# Predictions of a model fitted to DFT for materials that may not exist

[ML-r2SCAN+rVV10 with HSE06 band edges] monolayer MoSe2 on Mo(110) (remark: this method failed a lab check): electron barrier = 0.76 eV